Approximate values: calculated results with some random noise added.

For Ga on Al's site next to Mg on Al's site in theta-Al2O3 (C2/m), approximate r2SCAN meta-GGA gives the (0/-) charge transition level above the VBM as about 0.0 eV.
Approximate HSE06 hybrid DFT | F on O's site next to F on O's site in cubic Sc2O3 (Ia-3) | (0/-) charge transition level above the VBM | 5.2 eV
For the Ti_Hf–Si_Hf pair in hafnon (HfSiO₄), approximate r2SCAN meta-GGA gives the (0/-) charge transition level above the VBM as about 2.50 eV.
We report the approximate HSE06 hybrid DFT (2+/+) charge transition level above the VBM for the V_Zn–V_Se pair in sphalerite ZnSe (remark: the host may rearrange around v_Se–v_Zn(+2)) as -0.2 eV.
